# Estimates from a network trained on simulations (not calculations)

- Zr3Nb2Fe2Ni3Ge5 in I4mm: ML-DFT (r2SCAN) phonon-limited resistivity at 300 K 74 μΩ cm
- KNa3Cl4 in P-3m1: ML-r2SCAN+rVV10 shear modulus 14 GPa
- Cr(110) on Si3N4(0001) (β-silicon nitride structure): ML-r2SCAN+rVV10 with HSE06 band edges electron barrier 3.5 eV
- SrCoGaF7 in Amm2: ML-r2SCAN+U and HSE06 electronic permittivity 2.2
- cubic YAg(110)/tetragonal CuBSe2(101): ML-r2SCAN+rVV10 with HSE06 band edges (remark: this method failed a lab check) electron barrier 1.3 eV
- TlC4N4H2 in C2/c, (101) surface, from the bulk band edges: ML-hybrid DFT (HSE06) ionization energy 7.0 eV
- amorphous Ge54Ga22Ti17Ta7 oxide: ML-r2SCAN with HSE06's shift (remark: a learned potential made the glass; this method failed a lab check) predicted Tauc gap 4.6 eV
- AlZn on amorphous HfO2: ML-DFT (r2SCAN) (remark: a learned potential made the glass; this method failed a lab check) effective work function 3.5 eV
- La2TaIr4Sn3 in P-4m2: ML-DFT (r2SCAN) shear modulus 39 GPa
- Fe(H3PO4)2(H2PO4)2 in P-1: ML-r2SCAN+U+rVV10 and HSE06 electronic permittivity 2.4
- SrIrSn in Pnma, (101) surface: ML-DFT (r2SCAN) adsorption energy of N by r2SCAN -0.2 eV
- LiGaTe2 in I-42d: ML-hybrid DFT (HSE06) electronic permittivity 6.3
- SiTe2 in I-43m: ML-DFT (r2SCAN) (remark: without LO-TO splitting) highest zone-center phonon frequency 402 cm-1
- CuAu(101) in contact with VB(111) (CrB structure): ML-r2SCAN+rVV10 (remark: this method failed a lab check) work of separation 3.2 J/m²
- a-Co35B31Sc18Fe16: ML-DFT (r2SCAN) (remark: a learned potential made the glass) density 6.1 g/cm³
- CoSbP in P21/c, As dopant on a P site (As_P), in the growth regime where the defect forms most readily: ML-r2SCAN+rVV10 with HSE06 band edges (remark: further charges may be stable) formation energy with Fermi level in mid gap 0.1 eV
- Hg2As3Cl in C2/c: ML-DFT (r2SCAN) electronic permittivity 11
- Mg3Ti3Co4SiRh4 in I4/mmm, (Co_Rh + Rh_Co) defect complex, charge: 0: ML-DFT (r2SCAN) energy to exchange two nearby atoms -0.2 eV
- amorphous Ge oxynitride with 36% N: an ML model of a learned potential density 3.9 g/cm³
- Sr2Bi2O2Se3 in C2/m, Ga interstitial (Ga_i), in the growth regime where the defect forms most readily: ML-r2SCAN with HSE06 band edges (remark: further charges may be stable) formation energy with Fermi level in mid gap 2.5 eV
- KRb2La6N3O6 in P1: ML-DFT (r2SCAN) electronic permittivity by r2SCAN 4.7
- Ga6Cu7Zn16 in Fm-3m, (100) facet: ML-DFT (PBEsol) surface energy 1.1 J/m2
- CoNiSn in P63/mmc: ML-DFT (r2SCAN) predicted band gap 0.0 eV
- Zr3Sb3IrPtS12 in R-3: ML-hybrid DFT (HSE06) predicted band gap 1.2 eV
- monoclinic TaSe3(10-1)/rhombohedral KLaO2(10-14): ML-r2SCAN+rVV10 with HSE06 band edges (remark: this method failed a lab check) electron barrier 4.2 eV
- CaVO3 in Pm-3m, (110) surface: ML-DFT (r2SCAN) surface energy 1.1 J/m2
- Ir(111)/single-layer α-In2Se3 (octahedral In down) junction: ML-r2SCAN+rVV10 unrelaxed work of separation 1.6 J/m²
- CaMn2N2 in P42/nmc: ML-DFT (r2SCAN) bulk modulus 108 GPa
- a-Al2O3 with a Co3Nb metal gate: ML-DFT (r2SCAN) (remark: a learned potential made the glass; this method failed a lab check) effective work function 4.2 eV
- non-crystalline ZrO2-SiO2-Al2O3-HfO2 (molar ratio 50.5:25.3:9.9:14.3): ML-r2SCAN+rVV10 (remark: a learned potential made the glass) density 4.9 g/cm³
- Ir2Pd7 in P-31m, (10-12) facet: ML-RPBE adsorption energy of CO by RPBE -1.9 eV
- ZrB12 contact on CdSe(000-1): ML-r2SCAN with HSE06 band edges (remark: this method failed a lab check) electron barrier -0.1 eV